Throughout this document, values are a machine-learned model's estimates of what the named functional would produce, not calculations or measurements. Some random noise has been added.

ML-predicted r2SCAN+rVV10 relaxed film-substrate work of separation for the Pt(001)/Hf-ended SrHfO3(010) (orthorhombic perovskite structure) stack with F at 7.5 atoms per nm² between the layers (remark: this method failed a lab check: a work of adhesion's change between two substrates): 1.6 J/m2.
Checked the ML-predicted r2SCAN+rVV10 impurity-modified work of separation for the Cu(001)/B-ended TaB2(0001) (aluminium diboride structure) boundary decorated with a sheet density of 2.3e14 O atoms per cm² (remark: this method has passed no lab check, and failed one on pairs that react) and got 2.5 J/m2.
Next is the 1NN complex of a single Ru interstitial with one Hf atom in place of a host W atom in WSe2 (P63/mmc), where ML-predicted HSE06 puts the binding energy (cost of moving the two defects far apart, all species neutral) at 1.7 eV.
If ML-predicted HSE06 is used for the Ru_Y substitutional defect immediately neighbouring N at an interstitial site in bixbyite Y2O3, the resulting binding energy (drop in energy from two distant neutral defects to one neutral pair) is 2.1 eV.
As for a defect pair in zinc-blende GaAs with interstitial Al next to an interstitial Mn atom, the binding energy (drop in energy from two distant neutral defects to one neutral pair) with ML-predicted HSE06 comes out at 1.5 eV.
The short answer is that the ML-predicted r2SCAN interfacial dopant segregation energy for the WNi4/Si(001) interface with In substituting for Si (remark: an idealized interface) is -1.3 eV.
For a single Bi atom replacing O and Ag at an interstitial site side by side in CeO2 (remark: all defects neutral), ML-predicted HSE06 gives the pairwise binding energy as about 1.9 eV.
If ML-predicted r2SCAN is used for F at an interstitial site at the interface that SiGe(001) forms with amorphous Al0.9Mg0.1O1.45 (remark: an idealized interface; a learned potential made the glass), the resulting interface segregation energy is -0.8 eV.
If ML-predicted r2SCAN is used for the Cl_i defect placed at the ZrW2-on-Si(111) interface (remark: an idealized interface), the resulting dopant segregation energy (best interface site relative to the semiconductor interior, negative if the interface is preferred) is -3.48 eV.
System: substitutional Cr on the Mo site and Cu occupying one Mo site on neighbouring sites in bulk 2H-MoS2 (remark: all defects neutral); functional: ML-predicted HSE06; defect-pair binding energy: 0.88 eV.
For one S atom in place of a host Si atom and the Co interstitial side by side in SiGe, ordered as zinc blende (the real alloy is random) (remark: all defects neutral), ML-predicted HSE06 gives the pair binding energy as about 1.12 eV.
